Machine-learning estimates, not calculations

With ML-predicted hybrid DFT (HSE06), we obtain for a defect pair of Ge incorporated on the Ga sublattice and W incorporated on the Ga sublattice in wurtzite gallium nitride [P6₃mc, No. 186] a binding energy (energy cost of separating the pair) for (Ge_Ga-W_Ga)••• from Ge_Ga• + W_Ga•• of -0.89 eV.
Calculations on a defect pair of S incorporated on the Si sublattice and the Co interstitial in 4H-silicon carbide with estimated hybrid DFT (HSE06) yield a binding energy (energy cost of separating the pair) for E_F at midgap of 0.01 eV.
Calculations on a defect pair of Be incorporated on the Al sublattice and Fe incorporated on the Al sublattice in wurtzite aluminum nitride with ML-hybrid DFT (HSE06) yield a binding energy (energy cost of separating the pair) for E_F at the VBM of 0.14 eV.
With ML-hybrid DFT (HSE06), we obtain for C on O's site next to I on O's site in monoclinic HfO2 [P21/c] a binding energy (energy cost of separating the pair) for (C_O-I_O)′ from C_O′′ + I_O• of 1.1 eV.